Al$_4$GeO$_7$(010) (Imm2), from the bulk band edges / ML-DFT-r2SCAN / E$_{vac}$ − E$_{VBM}$ 7.37 eV
LiPu$_2$RbS$_4$(151) (Cmcm), from the bulk band edges / ML-DFT-HSE06 / E$_{vac}$ − E$_{VBM}$ 4.62 eV
AgB$_2$I$_{16}$Se$_4$(001) (Cc), from the bulk band edges / ML-DFT-r2SCAN / E$_{vac}$ − E$_{VBM}$ 6.09 eV
Rb2AcUTe4 (P2/m), (001) surface, from the bulk band edges / ML-DFT-HSE06 / E$_{vac}$ − E$_{VBM}$ 1.95 eV
Bi$_2$O$_4$Zn(110) (P4$_2$/mbc), from the bulk band edges / ML-r2SCAN+U / E$_{vac}$ − E$_{VBM}$ 6.29 eV
scandium sesquitelluride(011) (P2$_1$/m), from the bulk band edges / ML-DFT-HSE06 / E$_{vac}$ − E$_{VBM}$ 5.44 eV
GaO$_6$Sc$_3$(21$\bar{3}$4) (R$\bar{3}$), from the bulk band edges / ML-DFT-HSE06 / E$_{vac}$ − E$_{VBM}$ 7.05 eV
AlGa$_2$InO$_{13}$V$_3$(101) (Cm), from the bulk band edges / ML-DFT-HSE06 / E$_{vac}$ − E$_{VBM}$ 6.80 eV